Within ML-r2SCAN, the interface between NbSi2 and InGaAs2(110) is found to have an interface energy per unit area of 1.4 J/m2. Within ML-r2SCAN, ScBe6Ge6 (scandium beryllium germanide) [P6/mmm] is found to have a plasma frequency of 5.4 eV. SrSi on BeTe(001) was studied in ML-r2SCAN, where its interface energy per unit area equals -0.9 J/m2. Within ML-HSE06, SSeSn2(001) surface [P2_1/m] (from the bulk band edges) is found to have an ionization energy of 4.7 eV. CaScSb (calcium scandium antimonide) [P4/nmm] was studied in ML-r2SCAN, where its predicted energy gap equals 0.0 eV. A neutral Ag vacancy in AgCd3 [P63/mmc] (Ag-rich) was studied in ML-r2SCAN, where its formation energy equals 0.4 eV. Within ML-r2SCAN with HSE06 band edges, Sn on In's site in LaInO3 [Pnma] (in the growth that favours it most) (remark: further charges may be stable) is found to have a formation energy ΔE_f with the Fermi level at the center of the bandgap of -0.7 eV. AlAs0.8125P0.1875/Ge on GaAs(001) was studied in ML-HSE06+SOC (remark: this method failed a lab check), where its valence band offset E_v(AlAs0.8125P0.1875) − E_v(Ge) equals -1.3 eV. The (22-1) surface plane of Sr3ScGaO9 (strontium scandium gallium oxide) [P-1] was studied in ML-r2SCAN, where its ionization energy equals 5.0 eV. Within ML-r2SCAN with HSE06 band edges, the point defect Sb_Se in iron diselenide (FeSe2) [Pnnm] (optimal growth conditions for forming the defect) (remark: further charges may be stable) is found to have a formation energy ΔE_f with the Fermi level at the center of the bandgap of 1.7 eV. Within ML-r2SCAN with HSE06's shift, amorphous Cu48La34W18 oxide (remark: a learned potential made the glass; this method failed a lab check) is found to have a predicted band gap energy by the Tauc method of 3.9 eV. the Y-Mg-Cu compound Y3Mg2Cu7 [R-3m] was studied in ML-r2SCAN, where its bulk elastic modulus equals 85 GPa. a-(TiO2)0.824(Al2O3)0.094(Bi2O3)0.082 was studied in ML-r2SCAN+rVV10 (remark: a learned potential made the glass), where its formation energy E_f equals -3.1 eV atom⁻¹. LaAlO3/Ca0.5Pb0.5Hf0.25Ge0.75O3 on LSAT(001) was studied in an ML model of a dielectric-dependent hybrid+SOC (remark: this method failed a lab check), where its conduction band offset E_c(Ca0.5Pb0.5Hf0.25Ge0.75O3) − E_c(LaAlO3) equals -0.9 eV. the tetragonal Ba3SiO5(112)/hexagonal CdS(10-10) heterojunction was studied in ML-r2SCAN+rVV10 with HSE06 band edges, where its valence band offset E_v(Ba3SiO5) − E_v(CdS) equals 0.9 eV. Within ML-HSE06, amorphous Si6Sb7S87 (remark: a learned potential made the glass) is found to have a predicted E_g excluding tail states of 2.8 eV.